film of crystalline MoNb on a-Al2O3; ML-r2SCAN meta-GGA (remark: a learned potential made the glass); work of separation with slabs frozen at the interface geometry 2.5 J/m²
Ga2LuNb3C2 in P3m1; ML-r2SCAN meta-GGA; Drude plasma energy ħΩ_p 3.5 eV